Estimates for ideal, clean interfaces

Q: What does surrogate r2SCAN+rVV10 give for LaS(100) on CuFeO₂(011̄2) (remark: this method failed a lab check: work of separation)?
A: The W_sep is 1.2 J m⁻².

Q: What does surrogate r2SCAN+rVV10 give for ThRh₃(100) on KCl(100) (remark: this method failed a lab check: work of separation)?
A: The W_sep is 0.5 J m⁻².

Q: What does surrogate r2SCAN+rVV10 give for I-42d CuAlTe2(110) on R-3m RbNdS2(10-14)?
A: The W_sep is 0.4 J m⁻².

Q: What does surrogate r2SCAN+rVV10 give for Rh(100) on body-centered cubic W(110)?
A: The W_sep is 6.6 J m⁻².

Task: estimate the surrogate r2SCAN+rVV10 result for SrAg₅(0001) on LaRhO₃(110) (remark: this method failed a lab check: work of separation).
Answer: W_sep 2.2 J m⁻²

Q: What does surrogate r2SCAN+rVV10 give for PrMg₂(110) on RbI(110) (remark: this method failed a lab check: work of separation)?
A: The W_sep is 0.5 J m⁻².

Q: What does surrogate r2SCAN+rVV10 give for Ge(110) on KNdS₂(0001)?
A: The W_sep is 0.3 J m⁻².

Q: What does surrogate r2SCAN+rVV10 give for RbNdSe₂(101̄4) on HfSe₃(001)?
A: The W_sep is 0.4 J m⁻².

Task: estimate the surrogate r2SCAN+rVV10 result for Pd₅B₂(100) on VNi₃(112).
Answer: W_sep 3.8 J m⁻²

Task: estimate the surrogate r2SCAN+rVV10 result for Rh(111) on SnO₂(110) (remark: this method failed a lab check: work of separation).
Answer: W_sep 1.8 J m⁻²

Task: estimate the surrogate r2SCAN+rVV10 result for TiSi(001) on RbTbS₂(101̄4) (remark: this method failed a lab check: work of separation).
Answer: W_sep 0.8 J m⁻²

Q: What does surrogate r2SCAN+rVV10 give for I4/mcm Ni2B(101) on Immm Sr2PdO3(001) (remark: this method failed a lab check: work of separation)?
A: The W_sep is 1.4 J m⁻².

Task: estimate the surrogate r2SCAN+rVV10 result for TlInS₂(101̄2) on Na₂S(111).
Answer: W_sep 0.3 J m⁻²

Task: estimate the surrogate r2SCAN+rVV10 result for P4/mmm NbRu(111) on Pm-3m VTc(111).
Answer: W_sep 5.1 J m⁻²

Q: What does surrogate r2SCAN+rVV10 give for CrB₄(100) on HfIr₃(100)?
A: The W_sep is 6.4 J m⁻².

Q: What does surrogate r2SCAN+rVV10 give for Pm-3m YMg(111) on C2/m TaTe2(20-1)?
A: The W_sep is 1.7 J m⁻².